Approximate values: calculated results with some random noise added.

For interstitial Ar diffusion in cuprite Cu$_{2}$O (No. 224, q = 0), the migration barrier for 3D percolation at the approximate HSE level of theory is 0.08 eV.
Applied to Al on Sc's site in cubic Sc2O3 (Ia-3), approximate HSE gives the (+/0) charge transition level above the VBM as 0.35 eV.
The approximate r²SCAN result for the E(solute at interface) − E(solute in bulk GaSb) of the InAs/GaSb(001) heterostructure with an interfacial Sb atom replaced by Bi (1.33·10¹⁴ at./cm²) is about 0.0 eV.
This section concerns a pair made of H at an interstitial site and an Al substitutional on Zn in ZnSe, whose E$_{bind}$ for neutral defects (isolated defects minus complex) in approximate HSE is about 1.86 eV.
Within approximate HSE, the E$_{bind}$ for E$_{F}$ at midgap (isolated defects minus complex) for Te on As's site next to a vacancy of As in CuAu-I ordered InGaAs2 (P-4m2, an ordered alloy) comes to -0.28 eV.
Here the n-SBH for the Ru$_{2}$Si/Si(001) interface, with interfacial Ge (remark: this method failed its lab check) is given by approximate r2SCAN with HSE06 band edges as 0.9 eV.
Approximate HSE puts the E$_{bind}$ for neutral defects (isolated defects minus complex) for a pair made of H at an interstitial site and a vacant W site in 2H-WSe$_{2}$ at 2.06 eV.
The approximate r2SCAN+rVV10 with HSE06 band edges functional places the barrier height for holes going from LaSeF to ZnAl$_{2}$O$_{4}$ for P63/mmc LaSeF(10-10) on Fd-3m ZnAl2O4(100) at about 2.5 eV.
In the case of the Ge-on-Si(111) heterointerface, the barrier height for electrons going from Si to Ge from approximate HSE is about 0.3 eV.
Here the E$_{m}$ along [0 0 1] for interstitial Zn diffusion in rutile TiO$_{2}$ (No. 136, q = +2) is given by approximate HSE as about 0.24 eV.
Our approximate HSE estimate of the (3+/0) charge transition level below the CBM for Li on Mg's site next to N on O's site in MgO (Fm-3m) is 5.23 eV.
For the Si$_{0.5}$Ge$_{0.5}$/Ge(001) heterojunction with an interfacial Ge or Si atom replaced by In (1.55·10¹⁴ at./cm²) (remark: the alloy is an ordered stand-in), the approximate HSE E(solute at interface) − E(solute in bulk Si$_{0.5}$Ge$_{0.5}$) is about -0.20 eV.
System: Pt migration by the interstitial mechanism in LiTaO3 (R3c, rhombohedral, charge 0); functional: approximate HSE; E$_{m}$ along [2 1 1]: 1.13 eV.
The entry for Co migration by the interstitial mechanism in La2O3 (P-3m1, hexagonal, charge +1, unpaired electrons: 2) records the approximate r²SCAN E$_{m}$ in the (0 0 1) plane as 0.5 eV.
The E$_{bind}$ for $\mathrm{Mg_{Hf}}^{2-}$ + $\mathrm{H_{i}}^{-}$ → ($\mathrm{Mg_{Hf}}$–$\mathrm{H_{i}}$)$^{3-}$ (isolated defects minus complex) obtained with approximate PBE0 for Mg on Hf's site next to interstitial H in HfZrO4 (Pc, an ordered alloy) is 0.25 eV.
The approximate HSE functional places the metastable (3-/4-) charge transition level below the CBM for a pair made of a vacant Hf site and a Ti substitutional on Hf in HfSiO$_{4}$ (No. 141) (remark: Ti_Hf–v_Hf(-4) may not be converged) at 5.76 eV.
The approximate HSE E$_{bind}$ for neutral defects (isolated defects minus complex) for a pair made of a vacant O site and a C substitutional on O in monoclinic HfO$_{2}$ is about 3.8 eV.
